Formula; Space group; Case; Functional; Remark; Result
monoclinic Zn3CoHfO6; C2/c, No. 15; Co_Hf + Hf_Co antisite pair, charge: 0; ML-r2SCAN+U; -; swap energy ΔE_swap for two nearby atoms 0.88 eV
rhombohedral CaTe; R3m, No. 160; -; ML-r2SCAN+rVV10; -; isotopically pure average lattice thermal conductivity at room temperature (r2SCAN, BTE) 5.7 W m-1 K-1
trigonal PuGa3Cu3SiB2; P-3m1, No. 164; -; ML-r2SCAN; -; ωp 3.06 eV
GaN–a-Ho0.5Si0.5O1.5N0.17 interface; -; -; ML-r2SCAN with hybrid band edges; "a learned potential made the glass; this method failed a lab check; 4f levels left out"; conduction band offset Ec(insulator) − Ec(semiconductor) 2.60 eV
cubic IrO; Fm-3m, No. 225; (311)-oriented surface; ML-r2SCAN; -; specific surface energy 0.66 J/m^2
Rb3AgRhSe2S3; P-1; -; ML-r2SCAN; -; bulk modulus B 19.8 GPa
trigonal Bi4MgS7; P-3m1, No. 164; (01-11)-oriented surface, from the bulk band edges; ML-r2SCAN+rVV10; -; VBM depth below vacuum 5.41 eV
Ba0.5Pb0.5ZrO3/Sr0.5Pb0.5HfO3 heterojunction, strained to La0.5Y0.5ScO3 (001); -; -; an ML model of a dielectric-dependent hybrid + spin-orbit coupling; this method failed a lab check; valence band offset Ev(first layer) − Ev(second layer) -0.15 eV
TlIn2GaF6; R-3; -; ML-HSE06; -; electronic dielectric constant 3.61
monoclinic Rh6AgAu; C2/m, No. 12; -; ML-r2SCAN; -; ωp 4.27 eV
Re dissolved in Cu at 850 K; -; -; ML-r2SCAN; -; Gibbs energy of GB segregation -0.26 eV
trigonal Pt3CTe; P-3, No. 147; (0001)-oriented surface; ML-r2SCAN+rVV10; -; specific surface energy 0.28 J/m^2